Estimates from a network trained on simulations for possibly hypothetical materials

SmInF<sub>6</sub> (Fm-3m, no. 225), (3 1 1) surface, from the bulk band edges | ML-DFT (r2SCAN) (remark: 4f levels left out) | IP 10.06 eV